Estimates, from a fitted model

# ML-estimated index n; ML-estimated modulus of rigidity [GPa]; ML-estimated bulk modulus B [gigapascals]; ML-estimated formation enthalpy [eV/atom]; ML-estimated thermal conductivity [W/(m K)]
Gd2NiGeO6 | 2.08, 81, 179, -2.8, 3.12
Rb2Mg2W2.76Mo0.24O12 | 1.78, 29.0, 53, -2.5, 1.62
K3VPCO7 | 1.61, 23.2, 47.6, -2.3, 1.68
K2Mn0.1Mg1.9Cr3O12 | 1.85, 22.8, 38.9, -2.1, 2.56
Al4Zn2SiO10 | 1.70, 73, 162, -3.1, 3.84
FeTeS4 | 3.23, 20.1, 28.5, -0.22, 2.34
K3Sr2H3I4 | 1.87, 11.0, 18.0, -1.3, 1.06
SnCo2Cl6O | 1.86, 12.2, 21.2, -1.2, 1.27
Rb2Ni2Cr3O12 | 1.95, 21.5, 33.8, -1.8, 2.43
Cs12Ca3Al2O12 | 1.82, 13.8, 36.3, -2.1, 0.68
Sr3Cr2Si3O12 | 1.84, 83, 146, -3.1, 3.70
Cs6Sr2Ge3I22 | 2.12, 5.3, 11.2, -1.1, 0.296
Li2Eu4IO4F10 | 1.69, 33.9, 76, -3.3, 2.01
Sn2SF2 | 2.44, 15.5, 25.1, -1.6, 1.03
Br3KNi | 1.85, 8.8, 19.5, -1.2, 1.01
Cs2Fe2S3Cl12 | 1.81, 6.5, 12.5, -1.1, 0.83
NaLi4NiBr3O2 | 1.75, 18.2, 31.8, -1.7, 1.41
Rh2Se4O11 | 2.13, 22.2, 34.6, -0.9, 3.75
Co2H2Mo3O12 | 1.98, 26.9, 47.8, -1.7, 2.14
Sm3Al5S12 | 2.43, 35.4, 70, -1.8, 1.62
Sr2Sb2Te3O2 (P21/c, No. 14) | 4.00, 19.5, 34.6, -1.5, 1.01
Sr2EuSbO6 | 1.92, 63, 134, -2.9, 3.08
Pt(NO3)2Cl2 | 1.86, 9.3, 15.7, -0.28, 2.08
SrCl2O6 (Pa-3, No. 205) | 1.56, 12.4, 28.8, -0.9, 1.70
Hf6Ag7F31 | 1.56, 16.6, 56, -3.1, 0.91
RbBaF3 | 1.42, 17.4, 38.0, -3.6, 1.89
Cs2Fe3B2SeO10 | 1.91, 28.2, 69, -2.0, 2.13
Rb2Mn2Se3O12 | 1.69, 19.2, 35.6, -1.4, 1.52
CuH4Pb2(BrO2)2 | 1.96, 13.2, 28.9, -1.1, 1.35